Estimated by a model fitted to DFT

[estimated r2SCAN+rVV10] hexagonal AlB2 (0001)/hexagonal CdS (10-10) (remark: this method failed a lab check: work of separation): work of separation = 0.84 J/m2
[estimated r2SCAN+rVV10] Fm-3m Au(100) on P6/mmm LaGa2(10-11): work of separation = 2.61 J/m2
[estimated r2SCAN+rVV10] tetragonal NbPd3 (112)/rhombohedral IrF3 (01-12) (remark: this method failed a lab check: work of separation): work of separation = 2.28 J/m2
[estimated r2SCAN+rVV10] SiO2 (100) [I-42d]/ferroelectric orthorhombic HfO2 (110): work of separation = 2.74 J/m2
[estimated r2SCAN+rVV10] tetragonal Sn (110)/cubic Nb3Sn (110): work of separation = 3.47 J/m2
[estimated r2SCAN+rVV10] tetragonal Dy2O2Te (101)/tetragonal Sm2O2Te (101): work of separation = 1.75 J/m2
[estimated r2SCAN+rVV10] F-43m InP(100) on R-3m KDyS2(10-14): work of separation = 0.77 J/m2
[estimated r2SCAN+rVV10] monoclinic AlGa3N4 (010) [wurtzite (11-20)]/tetragonal SnO (001): work of separation = 0.76 J/m2
[estimated r2SCAN+rVV10] β-ZrMo2O8 (001)/half-Heusler YNiSb (110): work of separation = 1.61 J/m2
[estimated r2SCAN+rVV10] cubic YMg (111)/hexagonal K3P (0001) (remark: this method failed a lab check: work of separation): work of separation = 1.24 J/m2
[estimated r2SCAN+rVV10] cubic FeNi3 (111)/monoclinic Nb2O5 (100) (remark: this method failed a lab check: work of separation): work of separation = 1.4 J/m2
[estimated r2SCAN+rVV10] tetragonal Ti3Ge (101)/cubic CoSi2 (110): work of separation = 3.74 J/m2
[estimated r2SCAN+rVV10] Pm-3n W(110) on Pm-3n Mo3Ge(100): work of separation = 5.44 J/m2
[estimated r2SCAN+rVV10] fcc Rh (110)/trigonal Tm2O2S (01-11) (remark: this method failed a lab check: work of separation): work of separation = 2.01 J/m2
[estimated r2SCAN+rVV10] cubic LaPt2 (111)/hexagonal La (0001): work of separation = 2.56 J/m2
[estimated r2SCAN+rVV10] tetragonal PdHg (101)/hcp Lu (0001): work of separation = 3.21 J/m2
[estimated r2SCAN+rVV10] γ-Li3PO4 (101)/orthorhombic Sr3Sn2O7 (100): work of separation = 0.96 J/m2
[estimated r2SCAN+rVV10] Rh (001)/AlN (10−10) (remark: this method failed its lab check): work of separation = 3.26 J/m2
[estimated r2SCAN+rVV10] cubic TmAu (110)/orthorhombic BaTiO3 (010) (remark: this method failed a lab check: work of separation): work of separation = 1.83 J/m2
[estimated r2SCAN+rVV10] cubic SiC2N4 (100)/monoclinic Ag2SiS3 (001): work of separation = 0.41 J/m2
[estimated r2SCAN+rVV10] cubic Li2Te (110)/cubic AlAs (110): work of separation = 0.38 J/m2
[estimated r2SCAN+rVV10] cubic YPd3 (100)/β-Ta2N (11-2-1): work of separation = 3.94 J/m2
[estimated r2SCAN+rVV10] Pnma ZrGe(110) on P4/nmm HfSiS(001): work of separation = 0.76 J/m2
[estimated r2SCAN+rVV10] cubic HoTl (110)/cubic Ir (100): work of separation = 4.48 J/m2